Neural-network predictions for known or invented materials:

Task: estimate the ML-r2SCAN + spin-orbit coupling result for GeSb₄Se₇ (space group P-3m1, no. 164).
Answer: Eg (r2SCAN+SOC) 0.10 eV